Machine-learning estimates, not calculations

Within ML-predicted r2SCAN+rVV10, trigonal BaMg2As2(0001) covered by fluorite-type nickel disilicide (111) (remark: this method failed a lab check: work of separation) is found to have a separation work of 0.96 J/m2.

Within ML-predicted r2SCAN+rVV10, tetragonal SmSF(001) covered by tetragonal zirconium dihydride (101) (remark: this method failed a lab check: work of separation) is found to have a separation work of 1.37 J/m2.

Within ML-predicted r2SCAN+rVV10, cubic gallium phosphide (110) covered by tetragonal Nb4O5(100) (remark: this method failed a lab check: work of separation) is found to have a separation work of 2.08 J/m2.

Within ML-predicted r2SCAN+rVV10, Pnma MoO3(100) on P21/m PbTi3O7(100) is found to have a separation work of 0.28 J/m2.

Within ML-predicted r2SCAN+rVV10, tetragonal copper indium sulfide (101) covered by orthorhombic iridium monosilicide (101) (remark: this method failed a lab check: work of separation) is found to have a separation work of 1.12 J/m2.

phase III potassium nitrate (11-20) covered by trigonal CaMg2Bi2(0001) was studied in ML-predicted r2SCAN+rVV10, where its separation work equals 0.58 J/m2.

stannite Cu2CdSnTe4(001) covered by cubic PtSn2(110) was studied in ML-predicted r2SCAN+rVV10 (remark: this method failed a lab check: work of separation), where its separation work equals 0.73 J/m2.

antifluorite sodium oxide (111) covered by Heusler Co2MnGe(111) was studied in ML-predicted r2SCAN+rVV10 (remark: this method failed a lab check: work of separation), where its separation work equals 1.9 J/m2.

Within ML-predicted r2SCAN+rVV10, Cu3Au(111) on ThO2(111) (fluorite structure) (remark: this method failed a lab check: a work of adhesion's change between two substrates) is found to have an ideal work of separation (W_sep) of 0.87 J/m2.

c-BN(110) covered by tetragonal zirconia(101) was studied in ML-predicted r2SCAN+rVV10, where its separation work equals 1.44 J/m2.

Within ML-predicted r2SCAN+rVV10, fcc platinum(100) covered by AlB2-type ThNi2(10-11) is found to have a separation work of 4.66 J/m2.

Within ML-predicted r2SCAN+rVV10, the calcium tungstate (001)–calcium(001) interface (remark: this method failed a lab check: a work of adhesion's change between two substrates) is found to have an ideal work of separation (W_sep) of 1.27 J/m2.

Within ML-predicted r2SCAN+rVV10, rhombohedral Ba2BiSbO6(0001) covered by zircon-type yttrium orthovanadate (110) is found to have a separation work of 0.63 J/m2.

trigonal zirconium disulfide (0001) covered by rhombohedral Ge4As2Te7(0001) was studied in ML-predicted r2SCAN+rVV10, where its separation work equals 0.28 J/m2.

Within ML-predicted r2SCAN+rVV10, monoclinic hafnium triselenide (10-1) covered by cubic rubidium hydride (110) is found to have a separation work of 0.67 J/m2.

tetragonal strontium disulfide (001) covered by cubic zinc diselenide (100) was studied in ML-predicted r2SCAN+rVV10, where its separation work equals 0.59 J/m2.

R-3m YOF(0001) on Pmn21 Ag3PS4(010) was studied in ML-predicted r2SCAN+rVV10, where its separation work equals 0.38 J/m2.

cubic MgPd(111) covered by hexagonal Sc5Si3(0001) was studied in ML-predicted r2SCAN+rVV10, where its separation work equals 3.64 J/m2.

Within ML-predicted r2SCAN+rVV10, fcc actinium(111) covered by orthorhombic scandium monosilicide (001) is found to have a separation work of 1.8 J/m2.

hexagonal BaAg5(10-10) covered by bcc tantalum(110) was studied in ML-predicted r2SCAN+rVV10, where its separation work equals 2.72 J/m2.

Within ML-predicted r2SCAN+rVV10, monoclinic bismuth oxide (010) covered by pyroxene-type BiGaO3(001) is found to have a separation work of 0.55 J/m2.

Fm-3m HfC(100) on Fd-3m ZnAl2S4(100) was studied in ML-predicted r2SCAN+rVV10 (remark: this method failed a lab check: work of separation), where its separation work equals 0.76 J/m2.

Within ML-predicted r2SCAN+rVV10, FeB-type zirconium monogermanide (010) covered by fcc palladium(100) is found to have a separation work of 4.01 J/m2.

the sodium fluoride (110)–lithium(110) interface was studied in ML-predicted r2SCAN+rVV10 (remark: this method failed a lab check: a work of adhesion's change between two substrates), where its ideal work of separation (W_sep) equals 0.81 J/m2.

Within ML-predicted r2SCAN+rVV10, tetragonal tantalum arsenide (001) covered by orthorhombic palladium monogermanide (101) is found to have a separation work of 3.68 J/m2.

wolframite indium niobate (110) covered by titanium dioxide (101) [I41/amd] was studied in ML-predicted r2SCAN+rVV10, where its separation work equals 1.19 J/m2.

cubic Sc3InN(111) covered by fcc platinum(100) was studied in ML-predicted r2SCAN+rVV10, where its separation work equals 5.81 J/m2.

tetragonal lead tetrafluoride (001) covered by cubic barium stannate (100) was studied in ML-predicted r2SCAN+rVV10, where its separation work equals 0.99 J/m2.

Within ML-predicted r2SCAN+rVV10, R-3m Ti8C5(01-12) on P-3m1 Ta2C(10-10) is found to have a separation work of 4.42 J/m2.

Within ML-predicted r2SCAN+rVV10, tetragonal BaZrN2(001) covered by B20 PdGa(110) (remark: this method failed a lab check: work of separation) is found to have a separation work of 1.52 J/m2.

Within ML-predicted r2SCAN+rVV10, Fm-3m YSe(100) on Fm-3m Fe3Si(110) is found to have a separation work of 1.71 J/m2.

Within ML-predicted r2SCAN+rVV10, Pd(001) on HfN(110) (rock salt structure) (remark: this method has passed no lab check, and failed one on pairs that react) is found to have an ideal work of separation (W_sep) of 4.66 J/m2.